Approximate values from a learned model for known or invented materials (not simulated directly)

ML-HSE06+D3 predicts that Bi1 Ge1 K1 S4 (space group C2/c) has an optical permittivity ε<sub>opt</sub> of 5.7.
ML-hybrid DFT (HSE06) predicts that the (100) surface plane of Cd2 Mg1 Te3 (space group Imm2) (from the bulk band edges) has an ionisation energy of 6.0 eV.